# Surrogate-model predictions (not calculations)

ML-DFT (r2SCAN) gives the (110) surface of ScS (Fm-3m) a WF of 2.7 eV.